| Crystal | Functional | Remark | Work of separation [J/m²] |
|---|---|---|---|
| B6P(01-12) [R-3m]/CaMg2Sb2(10-11) [P-3m1] | ML-r²SCAN+rVV10 | this method failed a lab check | 1.35 |
| CsS(101) [Immm]/CaSb2O6(10-12) [P-31m] | ML-r²SCAN+rVV10 | this method failed a lab check | 0.59 |
| In(101) [I4/mmm]/BaMoO3(100) [Pm-3m] | ML-r²SCAN+rVV10 | this method failed a lab check | 1.11 |
| Sb2Se3(100) [Pnma]/FeNi3(110) [Pm-3m] | ML-r²SCAN+rVV10 | this method failed a lab check | 2.35 |
| Bi2MgO6(110) [P42/mnm]/MgCN2(01-12) [R-3m] | ML-r²SCAN+rVV10 | this method failed a lab check | 1.26 |
| BaNb4O6(001) [P4/mmm]/Ti2AlC(0001) [P63/mmc] | ML-r²SCAN+rVV10 | this method failed a lab check | 2.71 |
| TiAl(001) [P4/mmm]/AgInTe2(001) [I-42d] | ML-r²SCAN+rVV10 | this method failed a lab check | 2.87 |
| BaCu2S2(001) [Pnma]/ZrSe3(001) [P21/m] | ML-r²SCAN+rVV10 | this method failed a lab check | 0.63 |
| C2/c LaNbO4(010) on P63/mmc BN(0001) | ML-r²SCAN+rVV10 | this method failed a lab check | 0.39 |
| Mg(10-11) [P63/mmc]/Pb2ZrTiO6(110) [I4mm] [perovskite (100)] | ML-r²SCAN+rVV10 | this method failed a lab check | 1.37 |
| Im-3m W(110) on Pm-3m CsCl(110) | ML-r²SCAN+rVV10 | this method failed a lab check | 0.57 |
| Pb2ZrTiO6(100) [I4mm] [perovskite (110)]/Ca2Al2O5(110) [Ima2] | ML-r²SCAN+rVV10 | this method failed a lab check | 1.80 |
| R-3m CdCl2(0001) on Pm-3m BaSnO3(100) | ML-r²SCAN+rVV10 | this method failed a lab check | 0.32 |
| Pt3Si(10-1) [C2/m]/NbC(100) [Fm-3m] | ML-r²SCAN+rVV10 | this method failed a lab check | 2.48 |
| HfSi(110) [Pnma]/BN(110) [F-43m], coincidence cell 2 | ML-r²SCAN+rVV10 | this method failed a lab check | 1.47 |
| P-3m1 SiTe2(10-10) on Fd-3m LaMg2(111) | ML-r²SCAN+rVV10 | this method failed a lab check | 2.59 |
| BaTiO3(11-20) [R3m]/KBiS2(10-14) [R-3m], coincidence cell 2 | ML-r²SCAN+rVV10 | this method failed a lab check | 0.59 |
| Ca2GeO4(010) [Pnma]/PtP2(110) [Pa-3], coincidence cell 2 | ML-r²SCAN+rVV10 | this method failed a lab check | 1.18 |
| CuAl(001) [C2/m]/AlInP2(100) [P-4m2] [zincblende (110)] | ML-r²SCAN+rVV10 | this method failed a lab check | 1.66 |
| MgF2(100) [P42/mnm]/BaO(100) [Fm-3m], coincidence cell 2 | ML-r²SCAN+rVV10 | this method failed a lab check | 0.26 |
| P63/mmc Tm(10-10) on P3121 Te(10-10) | ML-r²SCAN+rVV10 | this method failed a lab check | 3.24 |
| Sn(100) [I41/amd]/Rb2SnCl6(100) [Fm-3m] | ML-r²SCAN+rVV10 | this method failed a lab check | 0.18 |
| SrF2(110) [Fm-3m]/SiSe2(010) [Ibam] | ML-r²SCAN+rVV10 | this method failed a lab check | 0.23 |
| I4/mmm Sr2ZnN2(001) on P6/mmm NbAl2(10-12) | ML-r²SCAN+rVV10 | this method failed a lab check | 1.89 |
| NaCl(110) [Fm-3m]/RbCl(110) [Fm-3m] | ML-r²SCAN+rVV10 | this method failed a lab check | 0.38 |
| Fm-3m SrCl2(111) on P212121 BeO2H2(001) | ML-r²SCAN+rVV10 | this method failed a lab check | 0.49 |
| Bi2O2Se(103) [I4/mmm]/Si3Ge(112) [P-4m2] [diamond structure (110)] | ML-r²SCAN+rVV10 | this method failed a lab check | 1.70 |
| CuBS2(110) [I-42d]/Ba2TiO4(10-1) [P21/c] | ML-r²SCAN+rVV10 | this method failed a lab check | 0.95 |
| BeO(0001)A [P63mc]/TiAl(101) [P4/mmm] | ML-r²SCAN+rVV10 | this method failed a lab check | 2.39 |
| Fm-3m Au(111) on C2/c Ta2O5(100) | ML-r²SCAN+rVV10 | this method failed a lab check | 0.61 |
| Fm-3m Li2Se(111) on Fm-3m NdTe(100) | ML-r²SCAN+rVV10 | this method failed a lab check | 0.51 |
| Pm-3m ScAl3(110) on I4/mmm RbAgO(101) | ML-r²SCAN+rVV10 | this method failed a lab check | 1.58 |